Estimated by a model fitted to DFT

{"compound": "Co(0001) on GeO2(0001) (quartz structure)", "method": "ML-r2SCAN+rVV10", "remark": "this method failed a lab check: a work of adhesion's change between two substrates", "work of separation [J/m²]": 0.34}
{"compound": "tetragonal KrF2(112) with a perovskite LaLuO3(001) overlayer", "method": "ML-r2SCAN+rVV10", "work of separation [J/m²]": 2.39}